Surrogate-model predictions

Task: estimate the ML-estimated HSE06 result for the copper-manganese pair (Cu_{i}–Mn_{Hf}) in monoclinic HfO2 in P21/c (remark: shallow levels aren't counted).
Answer: (+3/+2) CTL above the VBM 0.55 eV

Task: estimate the estimated HSE06 result for the sodium-silicon pair (Na_{i}–Si_{Al}) in α-Al2O3 (remark: shallow levels aren't counted).
Answer: (0/-2) CTL above the VBM 7.3 eV